Crystal & Symmetry & System & Theory & Remark & Result \\
\hline
hexagonal NbSe$_2$ (0001)/trigonal BaMg$_2$Sb$_2$ (0001) interface & - & - & ML-r²SCAN+rVV10 with HSE06 band edges & this method failed a lab check & Φ$_{Bn}$ 1.13 eV \\
Ca$_3$Ge$_4$Ni$_4$ & I$\bar{4}$3m, No. 217 & - & ML-DFT (r2SCAN) & - & plasma frequency ω$_p$ 2.92 eV \\
H$_{20}$C$_{26}$NO$_7$ & P$\bar{1}$, No. 2 & - & ML-DFT (r2SCAN) & - & enthalpy of formation -0.23 eV/atom \\
glassy silicon-hydrogen (58 at.% Si and 42 at.% H, 1.958 g/cc) & - & - & ML-r²SCAN+rVV10 & a learned potential made the glass & formation energy E$_f$ 0.19 eV/atom \\
Fe$_6$GaN$_2$Ni & Fm$\bar{3}$m, No. 225 & (331) slab & ML-DFT (LDA) & - & E$_{surf}$ 2.34 J/m^2 \\
β-Al1.5Ga0.5O3/β-Al0.5In0.25Ga1.25O3 on β-Al0.25In0.25Ga1.5O3(010) & - & - & an ML model of a dielectric-dependent hybrid + SOC & this method failed a lab check & valence band offset of β-Al$_{1.5}$Ga$_{0.5}$O$_3$ with respect to β-Al$_{0.5}$In$_{0.25}$Ga$_{1.25}$O$_3$ -0.22 eV \\
CoNbO$_6$Sn & Pnc2, No. 30 & - & ML-r²SCAN+U & - & m$_e$* 2.42 m_0 \\
Hf2B2C & R-3m & - & ML-DFT (r2SCAN) & - & intrinsic resistivity at 300 K 7.0 μΩ cm \\
glassy Si$_{0.5}$P$_{0.27}$Mg$_{0.23}$O$_{1.9}$ & - & - & ML-r²SCAN with HSE06's shift & a learned potential made the glass; this method failed a lab check & estimated Tauc band gap 7.06 eV \\
EuGa$_2$O$_{12}$Se$_4$ & P2/m, No. 10 & - & ML-DFT (r2SCAN) & - & m$_e$* 0.80 m_0 \\
BiHoTe$_3$ & R3m, No. 160 & Zr$_{\mathrm{Ho}}$ center, in the growth environment that most promotes this defect & ML-r²SCAN+rVV10 with HSE06 band edges & further charges may be stable & defect formation energy at mid-gap 0.52 eV \\
ZnV2O6 & Pnma & - & ML-DFT (r2SCAN) & - & estimated bandgap 2.58 eV \\
largely disordered Sr$_3$Ni in contact with a-HfSiO$_4$, with 7 O/nm² at the interface & - & - & ML-DFT (r2SCAN) & a learned potential made the glass & unrelaxed work of separation 2.39 J/m^2 \\
Sr$_2$NiWO$_6$ (strontium nickel tungstate) & Fm$\bar{3}$m, No. 225 & - & ML-r²SCAN+U, with HSE06's ε∞ & - & static ε$_r$ 22.1 \\
MgO$_6$PtSc$_2$ & R$\bar{3}$, No. 148 & 300 K & ML-DFT (r2SCAN) & - & phonon thermal conductivity of the isotopically pure crystal 12.3 W/(m·K) \\
ordered GeSe$_{0.75}$S$_{0.25}$ & P$\bar{1}$, No. 2 & As$_{\mathrm{Ge}}$ center & ML-r²SCAN+rVV10 with HSE06 band edges & further charges may be stable & (+1/0) charge transition level above the VBM 0.99 eV \\
F$_6$KMoZn & P$\bar{3}$1c, No. 163 & 300 K & ML-r²SCAN+U & - & phonon thermal conductivity of the isotopically pure crystal 1.77 W/(m·K) \\
Zr2BCl2 & R-3m & - & ML-hybrid DFT (HSE06) & - & estimated bandgap 0.00 eV \\
glassy gallium indium oxide (In/(Ga+In) = 0.46) & - & - & ML-r²SCAN+rVV10 & a learned potential made the glass & formation energy E$_f$ -1.90 eV/atom \\
cubic TmAu (100)/rhombohedral Ga$_2$O$_3$ (01$\bar{1}$2) interface & - & - & ML-r²SCAN+rVV10 with HSE06 band edges & this method failed a lab check; 4f levels left out & Φ$_{Bn}$ 0.25 eV \\
Bi$_2$Ru$_2$Se & P$\bar{3}$m1, No. 164 & (11$\bar{2}$1) slab & ML-r²SCAN+rVV10 & - & E$_{surf}$ 0.61 J/m^2 \\
K7Co2BiI4O7 & R3m & - & ML-DFT (r2SCAN) & without LO-TO splitting & maximum zone-center phonon frequency (no LO-TO splitting) 715 1/cm \\
glassy Se$_{0.74}$Ge$_{0.14}$Sb$_{0.12}$ & - & - & ML-r²SCAN with HSE06's shift & a learned potential made the glass; this method failed a lab check & estimated Tauc band gap 1.50 eV \\
rhombohedral CaPdF$_6$ (01$\bar{1}$2)/cubic InP (110) heterostructure & - & - & ML-r²SCAN+rVV10 with HSE06 band edges & - & valence band offset of CaPdF$_6$ with respect to InP -3.47 eV \\